Surrogate-model predictions

| Compound | Symmetry | Case | Functional | Remark | Result |
|---|---|---|---|---|---|
| Hf0.5Zr0.5O2 in hafnia's polar orthorhombic form, with Hf and Zr in alternate (001) planes | - | Mn at a site normally held by Hf directly beside the Fe-on-Zr substitution | surrogate HSE06 | shallow levels aren't counted | (-1/-2) level measured from the valence band maximum 2.13 eV |
| α-Al2O3 | - | Mn on Al's site next to Sn on Al's site | surrogate HSE06 | shallow levels aren't counted | +2/+1 charge-state transition energy above the VBM 1.76 eV |
| zinc-blende AlAs | - | V_As-Na_i pair | ML-estimated HSE06 | - | fixed-charge binding energy for v_As(-1) + Na_i(+1) + e⁻ → v_As–Na_i(-1) 1.15 eV |
| c-Si | - | complex formed by Sb at a substitutional site and a vanadium interstitial defect | surrogate DFT-HSE06 | shallow levels aren't counted | (+/0) thermodynamic transition level above the valence band edge 0.95 eV |
| wurtzite AlN | P63mc | Ca_Al-W_Al pair | ML-HSE06 | shallow levels aren't counted | ε(-1/-2) above the valence band maximum 5.36 eV |
| β-Ga2O3 | - | substitutional Li on the Ga sublattice next to an O_i interstitial | ML-estimated HSE06 | - | binding energy (positive if they attract) (Li_Ga(-2) + O_i(-2) → Li_Ga–O_i(-4)) -1.02 eV |
| monoclinic hafnium oxide | #14 | interstitial vanadium diffusion, 3+ charge state | surrogate HSE06 | - | migration barrier 2.51 eV |
| InGaZnO4 | P2/m | P at a site normally held by In and the La-on-Zn substitution side by side, an ordered alloy | ML-estimated HSE06 | - | binding energy when E_F lies at the conduction band's bottom 0.5 eV |
| wurtzite ZnO | - | complex of a Sc_Zn substitution and interstitial Zn | estimated HSE06 | - | pair binding energy at total charge +1 -0.26 eV |
| wurtzite GaN | - | extra Fe atom between lattice sites directly beside the F_i defect | ML-HSE06 | shallow levels aren't counted | ε(0/-1) referenced to the valence band edge 3.17 eV |
| rhombohedral LiTaO3 | - | Au atom at an interstitial site in charge state +3 | ML-estimated r2SCAN | - | migration enthalpy 1.82 eV |
| 4H-SiC | - | defect pair of vanadium incorporated on the Si sublattice and Mg incorporated on the C sublattice | surrogate HSE06 | - | binding energy for Mg_{C}²⁺ + vanadium_{Si}⁺ → (Mg_{C}–vanadium_{Si})³⁺ (energy released on pairing) 0.59 eV |